{"formula": "rubidium bismuth plutonium oxide (Rb₂BiPuO₆)", "sg": "Fm-3m", "case": "calculated at 300 K", "xc": "ML-r²SCAN+U", "isotopically pure lattice thermal conductivity [W m⁻¹ K⁻¹]": 3.3}
{"formula": "Zr₂ScH₄I₂N₉", "sg": "P-1", "case": "calculated at 300 K", "xc": "ML-r²SCAN+rVV10", "isotopically pure lattice thermal conductivity [W m⁻¹ K⁻¹]": 2.61}
{"formula": "barium strontium titanium fluoride (BaSrTiF₆)", "sg": "P2/c", "case": "calculated at 300 K", "xc": "ML-r2SCAN", "isotopically pure lattice thermal conductivity [W m⁻¹ K⁻¹]": 1.42}
{"formula": "LiMgGa₃SnP₆", "sg": "P-1", "case": "temperature: 300", "xc": "ML-r²SCAN+rVV10", "isotope-pure κph at room temperature, averaged over directions (BTE, r2SCAN) [W m⁻¹ K⁻¹]": 5.5}
{"formula": "rhodium tungsten oxide (Rh₂WO₆)", "sg": "I4/m", "case": "temperature: 300", "xc": "ML-r2SCAN", "isotope-pure κph at room temperature, averaged over directions (BTE, r2SCAN) [W m⁻¹ K⁻¹]": 21.8}
{"formula": "ordered Hg₀.₂₅Cd₀.₇₅F₂", "sg": "Pm-3m", "xc": "ML-r2SCAN", "isotope-pure κph at room temperature, averaged over directions (BTE, r2SCAN) [W m⁻¹ K⁻¹]": 2.86}
{"formula": "Sr₂LaMg₅AgBi₂P₄", "sg": "P-1", "case": "calculated at 300 K", "xc": "ML-r2SCAN", "isotopically pure lattice thermal conductivity [W m⁻¹ K⁻¹]": 1.77}
{"formula": "BaLiTaZn₂S₆", "sg": "P-6m2", "case": "calculated at 300 K", "xc": "ML-r²SCAN+rVV10", "isotopically pure lattice thermal conductivity [W m⁻¹ K⁻¹]": 1.86}
{"formula": "BaY2(P2O7)2", "sg": "P42/mnm", "case": "at 300 K", "xc": "ML-r2SCAN", "isotopically pure lattice thermal conductivity [W m⁻¹ K⁻¹]": 1.60}
{"formula": "Sn3N4", "sg": "Fd-3m", "xc": "ML-r2SCAN", "isotope-pure κph at room temperature, averaged over directions (BTE, r2SCAN) [W m⁻¹ K⁻¹]": 49}
{"formula": "KScMg₄Se₄S₂", "sg": "P-3m1", "case": "temperature: 300", "xc": "ML-r2SCAN", "isotope-pure κph at room temperature, averaged over directions (BTE, r2SCAN) [W m⁻¹ K⁻¹]": 7.5}
{"formula": "Li2NbCd2RhO6", "sg": "P1", "xc": "ML-r2SCAN", "isotope-pure κph at room temperature, averaged over directions (BTE, r2SCAN) [W m⁻¹ K⁻¹]": 3.15}
{"formula": "ordered SrSe₀.₅S₀.₅", "sg": "P-4m2", "case": "temperature: 300", "xc": "ML-r2SCAN", "isotope-pure κph at room temperature, averaged over directions (BTE, r2SCAN) [W m⁻¹ K⁻¹]": 9.3}
{"formula": "RaBe₈Cd₁₆Hg₇Te₃₂", "sg": "P-1", "case": "temperature: 300", "xc": "ML-r²SCAN+rVV10", "isotope-pure κph at room temperature, averaged over directions (BTE, r2SCAN) [W m⁻¹ K⁻¹]": 0.65}
{"formula": "Li(H2SeO3)(HSeO3)", "sg": "Pc", "xc": "ML-r2SCAN", "isotope-pure κph at room temperature, averaged over directions (BTE, r2SCAN) [W m⁻¹ K⁻¹]": 1.52}
{"formula": "DyScS3", "sg": "Pnma", "xc": "ML-r2SCAN", "isotope-pure κph at room temperature, averaged over directions (BTE, r2SCAN) [W m⁻¹ K⁻¹]": 1.99}
{"formula": "CsTl2VSe4", "sg": "P1", "case": "temperature: 300", "xc": "ML-r2SCAN", "isotope-pure κph at room temperature, averaged over directions (BTE, r2SCAN) [W m⁻¹ K⁻¹]": 0.240}
{"formula": "Ba₃SnSeS₃", "sg": "R3m", "case": "calculated at 300 K", "xc": "ML-r2SCAN", "isotopically pure lattice thermal conductivity [W m⁻¹ K⁻¹]": 1.68}
{"formula": "BaSr₇MnTi₇O₂₄", "sg": "P6₃/m", "case": "calculated at 300 K", "xc": "ML-r²SCAN+U", "isotopically pure lattice thermal conductivity [W m⁻¹ K⁻¹]": 3.3}
{"formula": "SrCOS₂", "sg": "P2₁/m", "case": "calculated at 300 K", "xc": "ML-r2SCAN", "isotopically pure lattice thermal conductivity [W m⁻¹ K⁻¹]": 1.40}
{"formula": "Nb2Ni3Se8", "sg": "Pbam", "xc": "ML-r²SCAN+rVV10", "isotope-pure κph at room temperature, averaged over directions (BTE, r2SCAN) [W m⁻¹ K⁻¹]": 10.0}
{"formula": "Sr₆BiLa(BO₃)₆", "sg": "R-3", "case": "calculated at 300 K", "xc": "ML-r2SCAN", "isotopically pure lattice thermal conductivity [W m⁻¹ K⁻¹]": 1.03}
{"formula": "magnesium beryllium sulfide (MgBeS₂)", "sg": "Pna2₁", "case": "temperature: 300", "xc": "ML-r²SCAN+rVV10", "isotope-pure κph at room temperature, averaged over directions (BTE, r2SCAN) [W m⁻¹ K⁻¹]": 18.8}
{"formula": "ordered Zr₀.₀₆₂₅Ti₀.₉₃₇₅O₂", "sg": "P-4m2", "case": "calculated at 300 K", "xc": "ML-r²SCAN+rVV10", "isotopically pure lattice thermal conductivity [W m⁻¹ K⁻¹]": 4.1}